Neural-network predictions for real and hypothetical materials (not simulated directly)

ML-r²SCAN+rVV10 with HSE06 band edges run on RuAl(110) on BN(0001) (layered boron nitride structure) finished: n-SBH = 3.2 eV
ML-r2SCAN run on TaIrAs (space group Pnma), (112) surface finished: surface energy γ = 1.1 J/m2
ML-r2SCAN run on crystalline VMoN₂ in contact with a-Al₂O₃ (remark: a learned potential made the glass; this method failed a lab check) finished: effective work function = 3.8 eV
ML-HSE06+SOC run on In₀.₂₅Al₀.₇₅As₀.₆₂₅P₀.₃₇₅–In₀.₅₆₂₅Al₀.₄₃₇₅P heterointerface (substrate: InP(110)) (remark: this method failed a lab check) finished: valence band step from the second layer to the first layer = 0.2 eV
an ML model of a dielectric-dependent hybrid+SOC run on Ba0.5Pb0.5Sn0.75Ti0.25O3/SrHfO3 on BiScO3(001) (remark: this method failed a lab check) finished: conduction band step from the first layer to the second layer = 1.7 eV
ML-HSE06 run on Te₀.₃₉As₀.₃₂Sb₀.₁₈Ga₀.₁₁ glass (remark: a learned potential made the glass) finished: estimated energy gap excluding band tails = 1.4 eV
ML-DD-RSH-CAM run on OsSe2 (space group Pnnm), Se on Os's site (remark: further charges may be stable) finished: E(+/0) - E_VBM = 0.5 eV
ML-r²SCAN+rVV10 run on Ba₂TmInSe₅ (space group P6₃/mmc) finished: effective mass of electrons = 0.27 m_e
ML-r2SCAN run on V₅W₃O₂₀ (001) (space group P1) finished: ionization potential (IP) = 6.6 eV
ML-r2SCAN run on Ga3Ti2S8 (space group P-1) finished: elastic shear modulus = 19 GPa
ML-HSE06+SOC run on Al₀.₆₂₅Ga₀.₃₇₅Sb–GaAs₀.₁₂₅P₀.₈₇₅ heterointerface (substrate: InP(110)) (remark: this method failed a lab check) finished: valence band step from the second layer to the first layer = 0.7 eV
ML-r²SCAN+U run on NaSr3OsO6 (space group R-3c), (01-12) surface, from the bulk band edges finished: ionization potential (IP) = 2.3 eV
ML-HSE06+SOC run on Al₀.₀₆₂₅Ga₀.₉₃₇₅N–In₀.₂₅Al₀.₃₇₅Ga₀.₃₇₅N heterointerface (substrate: In₀.₁₂₅Al₀.₈₇₅N(0001)) (remark: this method failed a lab check) finished: valence band step from the second layer to the first layer = -0.1 eV
ML-r²SCAN+rVV10 run on BL Nb₂PdTe₆ (remark: this method failed a lab check) finished: work of separation W_sep = 0.36 J/m2
ML-r2SCAN run on Ta₂Ga₅ (space group P4/mbm) finished: incompressibility = 135 GPa
ML-HSE06+SOC run on GaAs₀.₈₁₂₅P₀.₁₈₇₅–AlAs₀.₁₂₅P₀.₈₇₅ heterointerface (substrate: Al₀.₃₇₅Ga₀.₆₂₅P(001)) (remark: this method failed a lab check) finished: conduction band step from the first layer to the second layer = -0.6 eV
ML-r²SCAN+rVV10 run on amorphous Y53Al24Hf23 oxide (remark: a learned potential made the glass) finished: Young's modulus (Y) = 126 GPa
ML-r2SCAN run on HfV on amorphous HfO2 with 2 O/nm² between them (remark: a learned potential made the glass) finished: work per unit area to separate the interface without relaxation = 3.8 J/m2
ML-r²SCAN+rVV10 run on Sn5O2 (space group C2/c) finished: formation energy = -0.7 eV/atom
ML-r²SCAN+rVV10 run on cubic cobalt monosilicide (100) on top of hexagonal tungsten disulfide (0001) (remark: this method failed a lab check) finished: W_sep = 0.7 J/m2
ML-r²SCAN with HSE06's shift run on silicon boron magnesium aluminum oxynitride glass (Si₀.₄₃B₀.₃Mg₀.₁₉Al₀.₀₈O₁.₁₇₈N₀.₂₉₅) (remark: a learned potential made the glass; this method failed a lab check) finished: estimated Tauc band gap = 5.8 eV
ML-r2SCAN run on TiB2 (space group Cmmm), (151) surface finished: vacuum work function = 4.2 eV
ML-r²SCAN+rVV10 run on ScOBr (001) (space group Pmmn) finished: surface energy γ = 0.1 J/m2
ML-r²SCAN+rVV10 with HSE06 band edges run on hexagonal niobium gallium carbide (0001)/rhombohedral bismuth selenide (0001) (remark: this method failed a lab check) finished: n-SBH = -0.6 eV
ML-r2SCAN run on VFeRh (space group I4mm) finished: Drude plasma energy ħΩ_p = 4.1 eV
ML-PBEsol run on Y₃N₂ (space group P3̄m1) finished: bulk resistivity at room temperature = 22 μΩ·cm
ML-r2SCAN run on Y₂Mo₂C₃ (401̄) (space group C2/m) finished: vacuum work function = 3.5 eV
ML-HSE06 run on B₆H₈Cl₂N₄S₂ (space group P2₁/c) finished: estimated bandgap = 5.0 eV
ML-HSE06+SOC run on gallium antimonide–In₀.₈₇₅Al₀.₁₂₅As heterointerface (substrate: In₀.₃₇₅Al₀.₆₂₅As(001)) (remark: this method failed a lab check) finished: valence band step from the second layer to the first layer = 0.8 eV
ML-r²SCAN+rVV10 with HSE06 band edges run on film of orthorhombic AlInN₂(010) [wurtzite (10-10)] on cubic indium oxide (100) finished: valence band step from the substrate to the film = 1.2 eV
ML-r²SCAN+rVV10 run on cubic lead telluride (100) on top of cubic cadmium selenide (110) (remark: this method failed a lab check) finished: W_sep = 0.4 J/m2
ML-HSE06+SOC run on GaP/AlAs0.1875P0.5625Sb0.25 on In0.5625Ga0.4375P(110) (remark: this method failed a lab check) finished: conduction band step from the first layer to the second layer = -0.1 eV